This document contains no calculations or measurements, only machine-learned estimates of what each named method would give. Some random noise has been added.

Modelling Co on a host lattice site immediately neighbouring one Ba atom in place of a host Ge atom in Ge (Fd-3m) with ML-predicted HSE06, one finds that the binding energy (energy released when two neutral defects form a neutral pair) is 1.40 eV.
For a cluster of one Al and one Se substituted next to a vacancy in Ge (remark: all defects neutral), we find the ML-predicted HSE06 total vacancy-dopant binding energy to be about 2.76 eV.
Density functional theory with ML-predicted HSE06 puts the defect-pair binding energy for the Ba-on-Ge substitution and a single Sb atom replacing Ge in adjacent positions in the SiGe (F-43m) lattice (remark: all defects neutral) at 1.44 eV.
Using ML-predicted HSE06, we find that the total neutral-cluster binding energy for a vacancy decorated with two S and two In on adjacent substitutional sites in germanium is about 5.9 eV.
Estimated binding energy (energy released when two neutral defects form a neutral pair) for the first-neighbour pair formed by the Au interstitial and a single Co interstitial in SiGe (F-43m) (ML-predicted HSE06): 1.0 eV.
For the defect in Ge (Fd-3m) made by adding interstitial O to a vacant site bordered by three Zn in substitutional positions (remark: all defects neutral), ML-predicted HSE06 gives the interstitial-to-cluster binding energy as 2.5 eV.
For the defect-defect binding energy for interstitial W and Ag at a site normally held by Si on neighbouring sites in SiGe (remark: all defects neutral), the ML-predicted HSE06 value is 1.5 eV.
As for an extra Cl atom between lattice sites and an extra H atom between lattice sites on neighbouring sites in Ge (Fd-3m) (remark: all defects neutral), the pairwise binding energy with ML-predicted HSE06 comes out at 0.9 eV.
The table lists the ML-predicted HSE06 interstitial binding energy (relative to the existing neutral cluster and a distant neutral interstitial, positive if bound) for the dopant-decorated vacancy Zn4V in germanium after capturing an interstitial Au atom as about 4.09 eV.
Property: trap binding energy (last interstitial only, all species neutral, positive if trapped); system: a cluster of four Ga substituted next to a vacancy in Si (Fd-3m) after capturing the Ru_i defect; ML-predicted HSE06 value: 1.78 eV.
ML-predicted HSE06 binding energy (drop in energy from two distant neutral defects to one neutral pair) for the 1NN complex of the Ba_Si substitutional defect with Sn at a site normally held by Si in Si: about 0.33 eV.
[ML-predicted HSE06] The interstitial detachment energy (cost of moving the added interstitial far from the cluster, all species neutral) for the Cr interstitial held at the vacancy-dopant cluster Sb4V in silicon is 1.33 eV.
What does ML-predicted HSE06 give for the binding energy (energy released when two neutral defects form a neutral pair) of the nearest-neighbour configuration of Cu on the Ge sublattice and a substitutional Al atom in Ge (Fd-3m)? about 0.45 eV.
